Estimates from a network trained on simulations for possibly hypothetical materials (not first-principles results).

Calculations on LaIrAl3 (I4mm) with ML-r2SCAN meta-GGA yield an imaginary part of the interband dielectric function at 1.25 eV of 31.6.
With ML-r2SCAN meta-GGA, we obtain for Sc2Pt2In (Immm) a dielectric loss factor ε″ at 633 nm wavelength of 13.7.
Calculations on C10H10ClNO4 (#11) with ML-r²SCAN+rVV10 shifted to the HSE06 gap yield a n(589 nm) of 1.82.
Calculations on Sc2CuNi2Ga (C2) with ML-r2SCAN meta-GGA yield a μ_0M_s of 0.044 T.
Calculations on BaHg2O2F2 (#127) with ML-r2SCAN meta-GGA yield a linear pressure coefficient of Eg of -9 meV/GPa.
Calculations on Y2Zn5Ga3 (#11) with ML-r2SCAN meta-GGA yield a fraction of incident sunlight absorbed by an opaque specimen of 40.9 %.
Calculations on Hf3Mg3Ga (#227) with ML-r2SCAN meta-GGA yield a Poisson coefficient of 0.271.
With ML-r²SCAN+rVV10 and r²SCAN, we obtain for Li5PaS5 (C2/m) a mean LO phonon frequency ωLO of 46.3 meV.
With ML-HSE06 hybrid DFT, we obtain for the (0001) surface of PtS2 (P-3m1) (from the bulk band edges) an electron affinity (EA) of 4.90 eV.
Calculations on CrTa2S6 (#148) with ML-r²SCAN+rVV10 yield a spin polarization of the current of -16 %.
Calculations on AgTiSi2O7 (#5) (at a temperature of 300 K) with ML-r2SCAN meta-GGA yield a median mean free path of heat-carrying phonons of 5.6 nm.
Calculations on CsRb2Sb2Cl9 (#164) with an ML model of an independent-particle absorption spectrum (r²SCAN, shifted to HSE06's gap) yield an optical anisotropy Δn (589 nm) of 0.0086.